Estimated by a model fitted to DFT

Task: estimate the ML-predicted HSE06 result for Mg on Hf's site next to interstitial O in monoclinic HfO2 (remark: shallow levels aren't counted).
Answer: 0/-2 level relative to the VBM 1.73 eV

Task: estimate the ML-HSE06 result for C at a site normally held by Al and a single Be atom replacing Al side by side in corundum (Al2O3) (remark: shallow levels aren't counted).
Answer: ε(-4/-5) − E_V 7.71 eV